Cu(111)/Pd2Si(10−11) (Fe2P type) by ML-r2SCAN+rVV10 (remark: this method failed a lab check) → ideal work of separation 2.76 J m-2
half-Heusler YNiSb(100) covered by rhombohedral NiS(02-21) by ML-r2SCAN+rVV10 with HSE06 band edges (remark: this method failed a lab check) → Ec − EF at the interface 0.36 eV
Zr22.8Ba15.8O61.4 glass by ML-r²SCAN (remark: a learned potential made the glass) → zero-frequency dielectric constant 18.1
glassy zirconium-iron-boron (59 at.% Zr, 14 at.% Fe and 27 at.% B) by ML-r²SCAN (remark: a learned potential made the glass) → energy of formation -0.16 eV/atom